These calculated values have been blurred a little, so none is exact.

[approximate r2SCAN] The highest saddle-point energy for solute jumps for Ge migration by the vacancy mechanism in TiC (Fm-3m, rock-salt, on Ti's site, paired with a vacancy of Ti) (remark: The search reached its limit of time before it had tried every likely hop, so a lower path is likelier than usual; The C atoms round a vacancy of Ti can bond to each other in many ways, of which a search meets only some) is 2.1 eV.
Based on approximate r2SCAN+rVV10 with HSE06 band edges, the valence-band offset (IrF3 minus GaAs) for the rhombohedral IrF3(10-14)/cubic GaAs(110) heterojunction is estimated at about -0.72 eV.
If you need the valence-band offset (MoS2 minus Y0.6Hf0.4O1.7) for the a-Y0.6Hf0.4O1.7/1L-MoS2 interface (remark: a learned potential made the glass; this method failed its lab check), approximate r2SCAN with hybrid band edges gives 0.93 eV.
If you need the segregation energy at the most favourable site for Os in the Rh matrix (T = 550 K), approximate r2SCAN gives -0.1 eV.
The approximate r2SCAN (Ansatz, relaxing) data give the ΔE_seg per defect for Cu Σ3(110) twist GB (form 2) with S_i (site 3) + Cu vacancy (tight site) as about -0.5 eV.
Next is a W_Hf-H_i pair in ordered Hf0.5Zr0.5O2 (Pc, #7, an ordered alloy), where approximate PBE0 puts the complex binding energy for (W_Hf-H_i)^2+ from W_Hf^+ + H_i^+ (energy released on pairing) at 0.0 eV.
Going by approximate HSE06, the complex binding energy for neutral defects (energy released on pairing) for an Al_Ga-Li_Ga pair in GaN should be -0.1 eV.
The approximate r2SCAN (Ansatz, on a learned potential's structure, mesh ang: 32) prediction for the ΔE_seg per defect of a Σ19(116) boundary in rhodium with H and S segregated to interstitial positions 1 and 3, respectively, and host atoms replaced by H at the large-volume site and P at the small-volume site is about -0.60 eV.
Using approximate r2SCAN, we find that the (2+/0) defect level above the top of the valence band for F on O's site next to Hf on Ga's site in beta-Ga2O3 (C2/m) (remark: F_O–Hf_Ga(0) has rearranged away from the named sites; at or just beyond a band edge in HSE06) is about 3.2 eV.
In the approximate r2SCAN (VASP, relaxed, spin orbit: False) description of In for Si in plane 2 (site 2, with 4 Si as neighbours) at a contact of amorphous Ti0.50Si0.50 on Si, sample 25, the ΔE_seg (bulk reference) is -1.22 eV.
The approximate HSE06 metastable (7-/8-) defect level above the top of the valence band for a N_O-Ta_Hf pair in o-HfO2 (Pca21, #29) (remark: some electrons of N_O–Ta_Hf(-8) may be the host's own; N_O–Ta_Hf(-8) may not be converged) is about 6.2 eV.
We consider oxygen diffusing interstitially in zinc-blende ZnS (2- charge state), for which the approximate HSE06 migration barrier for 3D diffusion is 1.8 eV.
For substitutional Se on the N site at the Al0.25Ga0.75N/GaN(0001) interface (2.85×10¹⁴ per cm²), the approximate HSE06 interfacial segregation energy relative to bulk GaN is 0.01 eV.
Property: energy of segregation from the silicon interior to the interface; system: Pb replacing Ge or Si at the interface between Si0.5Ge0.5 and the Si(111) substrate (0.65×10¹⁴ per cm²) (remark: the alloy is an ordered stand-in); approximate r2SCAN value: -0.01 eV.
Method: approximate r2SCAN; property: (2+/+) defect level above the top of the valence band; structure: a Cl_C-Va_Si pair in 4H-SiC; value: 0.80 eV.
